- single-layer GaSe on a ZrSiS electrode: ML-r2SCAN+rVV10 unrelaxed work of adhesion 0.27 J/m^2